ML estimates.

Task: estimate the ML-DFT-HSE06 result for PtBaTeO<sub>6</sub> (space group P312, #149).
Answer: predicted E<sub>g</sub> 4.00 eV

Task: estimate the ML-GW (G0W0@HSE06) result for InHg<sub>2</sub>AgO<sub>4</sub> (space group Cm, #8).
Answer: predicted E<sub>g</sub> 1.53 eV

Task: estimate the ML-DFT-HSE06 result for Cu<sub>8</sub>La<sub>6</sub>P<sub>8</sub>O<sub>3</sub> (space group C222, #21).
Answer: predicted E<sub>g</sub> 0.00 eV

Task: estimate the ML-DFT-HSE06 result for InRb<sub>5</sub>O<sub>4</sub> (space group Pmmn, #59).
Answer: predicted E<sub>g</sub> 2.97 eV

Task: estimate the ML-DD-RSH-CAM with spin-orbit coupling result for Na3GdCl6 (space group R3).
Answer: predicted E<sub>g</sub> 8.88 eV

Task: estimate the ML-DFT-HSE06 result for FePTe (space group P21/c).
Answer: predicted E<sub>g</sub> 1.24 eV

Q: What does ML-DD-r2SCANH with spin-orbit coupling give for Sr5NbInPtO10 (space group P-4)?
A: The predicted E<sub>g</sub> is 3.97 eV.

Q: What does ML-DFT-HSE06 give for Au<sub>3</sub>W<sub>8</sub>Zn<sub>3</sub>Y<sub>4</sub>C<sub>6</sub> (space group Amm2, #38)?
A: The predicted E<sub>g</sub> is 0.00 eV.

Q: What does ML-DD-RSH-CAM with spin-orbit coupling give for Au<sub>3</sub>Ga<sub>5</sub>In<sub>3</sub>Mg<sub>11</sub>O<sub>26</sub> (space group P-1, #2)?
A: The predicted E<sub>g</sub> is 2.43 eV.

Q: What does ML-DFT-HSE06 give for CrTaSn<sub>2</sub>Zr<sub>12</sub>O<sub>32</sub> (space group Fmm2, #42)?
A: The predicted E<sub>g</sub> is 3.95 eV.

Task: estimate the ML-DFT-HSE06 result for Al<sub>2</sub>SiO<sub>2</sub>N<sub>2</sub> (space group P4<sub>1</sub>22, #91).
Answer: predicted E<sub>g</sub> 5.46 eV

Q: What does ML-DFT-HSE06 give for Pa<sub>3</sub>AlSe<sub>6</sub> (space group P6<sub>3</sub>22, #182)?
A: The predicted E<sub>g</sub> is 0.00 eV.